Within ML-DFT (r2SCAN), the (10-12) surface of SrAuGa in P63/mmc is found to have a work function φ of 3.12 eV.
A dysprosium-for-yttrium substitution in Cs₃YP₂O₈ in P2₁ (at the chemical potential limit most favorable to the defect) was studied in ML-r2SCAN with HSE06 band edges (remark: further charges may be stable), where its formation energy ΔE_f with the Fermi level at the center of the bandgap equals -0.12 eV.
Within ML-DFT (r2SCAN), a neutral nitrogen-site vacancy in F₁₄UHf₆N₁₄ in P-3 (in the nitrogen-rich limit) is found to have an energy of formation of 0.48 eV.
Within ML-HSE06+SOC, In0.875Ga0.125As/In0.125Al0.1875Ga0.6875As0.8125P0.1875 on In0.375Al0.625As(001) (remark: this method failed a lab check) is found to have an electron barrier from In₀.₈₇₅Ga₀.₁₂₅As into In₀.₁₂₅Al₀.₁₈₇₅Ga₀.₆₈₇₅As₀.₈₁₂₅P₀.₁₈₇₅ of 0.61 eV.
Within ML-DFT (r2SCAN), In and W on each other's sites in WPd6In in P4/mmm (charge: 0) is found to have a ΔE for site exchange of a nearby atom pair of 0.08 eV.
Within ML-r2SCAN+rVV10 with HSE06 band edges, a magnesium-for-aluminum substitution in Al₄Sb₃As in P-43m (remark: further charges may be stable) is found to have a (0/-1) level relative to the valence band maximum of 0.06 eV.
a (110)-oriented BiCoTi surface in F-43m (from the bulk band edges) was studied in ML-r2SCAN+rVV10, where its IP equals 4.42 eV.
Within ML-DFT (r2SCAN), the (010) surface of SrCaTi4O10 in P-1 is found to have a γ_surf of 0.87 J/m².
rock salt-structured KCl(001) covered by Au(111) was studied in ML-r2SCAN+rVV10 with HSE06 band edges, where its n-SBH equals 3.75 eV.
Within ML-DFT (r2SCAN), AgCuSrGe₂ in I-4m2 is found to have a room-temperature resistivity of 12.8 micro-ohm cm.
Sn₆Ag₃As in P2₁/m was studied in ML-hybrid DFT (HSE06), where its predicted electronic band gap equals 0.00 eV.
Within ML-DFT (r2SCAN), Sc₄Sr₃O₉ in R3 is found to have a m_e* of 1.45 m_e.
Within ML-DFT (r2SCAN), KAlSeS in P-1 (temperature: 300) is found to have a direction-averaged phonon thermal conductivity of the isotopically pure crystal at 300 K from the Boltzmann transport equation with r2SCAN of 0.95 W m-1 K-1.
NaSbOS in P21 was studied in ML-DFT (r2SCAN), where its m_h equals 1.15 m_e.
The (100) surface of Y8IrPd7Sb8 in F-43m was studied in ML-DFT (r2SCAN), where its γ_surf equals 1.10 J/m².
LaSbBi in P6₃/mmc was studied in ML-r2SCAN+rVV10, where its plasma frequency ω_p equals 1.86 eV.